Rough figures, taken from calculations and perturbed at random.

When the Si$_{1-x}$Sn$_{x}$ (x = 0.09375)/Ge interface, (110) orientation, at the in-plane lattice constant of Si$_{0.25}$Ge$_{0.75}$ is treated with approximate HSE06 with spin–orbit coupling, the CBO (Ge − Si$_{0.90625}$Sn$_{0.09375}$) is about 0.49 eV.
The (0 0 1) in-plane migration barrier (upper bound) that approximate r²SCAN assigns to diffusion of interstitial Sn in rutile TiO$_{2}$ (P4$_{2}$/mnm, net charge +4) is about 2.42 eV.
Result for P63/mcm Hf5Si3(10-10) on Ia-3 Dy2O3(110) (remark: this method failed a lab check: work of separation), approximate r2SCAN+rVV10 level, work of separation: 1.81 J/m^2.
Modelling vanadium in hcp Co at 850 K with approximate r²SCAN, one finds that the Gibbs free energy of grain boundary segregation is 0.22 eV.
The predicted association energy (Ti$_{Al}^{-1}$ + Zr$_{Al}^{-1}$ -> (Ti$_{Al}$-Zr$_{Al}$)$^{-2}$, positive means attraction) for a complex of Al-site Zr and Al-site Ti in α-Al$_{2}$O$_{3}$ (R-3c), using approximate PBE0, is about 0.93 eV.
The value we adopt for the approximate r2SCAN+rVV10 with HSE06 band edges CBO (InGaSb$_{2}$ − PbBr$_{2}$) of the InGaSb$_{2}$ (100) [zincblende (110)]/PbBr$_{2}$ (100) interface is -0.20 eV.
The association energy (neutral pair from neutral constituents, positive means attraction) that approximate HSE assigns to a complex of Ga-site Zn and P-site Te in GaP is about 2.60 eV.
The CBO (WS$_{2}$ − Mo$_{0.5}$W$_{0.5}$Se$_{2}$) obtained with approximate r2SCAN+rVV10 with HSE06 band edges for a WS$_{2}$/Mo$_{x}$W$_{1-x}$Se$_{2}$ (x = 0.5) heterobilayer is 0.19 eV.
Applied to a complex of the Cd vacancy and Te-site As in CdTe (remark: the host may rearrange around As_Te–v_Cd(-1); As_Te–v_Cd can rearrange into a lower defect), approximate HSE gives the (−2/−1) double acceptor level above the valence band as 1.43 eV.
Next is Tl in Co at 700 K, where approximate r²SCAN puts the segregation energy at the most favourable site at about -1.3 eV.
For a complex of Ga-site Si and In-site Hf in monoclinic InGaZnO$_{4}$ (P2/m, atomically ordered alloy), approximate HSE gives the association energy (neutral pair from neutral constituents, positive means attraction) as -0.5 eV.
Going by approximate r²SCAN, the rigid work of separation for crystalline CuRu on amorphous Al2O3 with 2 O/nm² between them (remark: a learned potential made the glass) should be 1.2 J/m^2.
Approximate r²SCAN migration barrier for 3D diffusion for diffusion of interstitial P in 3C-SiC (F-43m, triply positive) (remark: In r2SCAN a form with the displaced host atom further from the guest, or the host further rearranged, lies up to 0.5 eV below the lowest compact form): about 2.12 eV.
Within approximate r²SCAN, the lowest energy found relative to the nearest-neighbour configuration for defects 4.67 Å apart in charge state 0 for a complex of O-site N and O-site F in cubic Y$_{2}$O$_{3}$ comes to 0.2 eV.
